Machine-learning estimates, not calculations

[ML-estimated r²SCAN+rVV10] film of TaN(10-10) (P-6m2) on LaOS(201) (Cmce) (remark: this method failed a lab check: work of separation): work of separation = 1.2 J/m²